Estimates for ideal, clean interfaces

Task: estimate the estimated r2SCAN+rVV10 result for a R-3m CsICl2(10-11)/F-43m DyNiSb(110) junction.
Answer: work of separation 1.6 J/m²

Task: estimate the estimated r2SCAN+rVV10 result for Pnma NiSi(111) on P4/nmm LaCuOSe(101) (remark: this method failed a lab check: work of separation).
Answer: work of separation 1.5 J/m²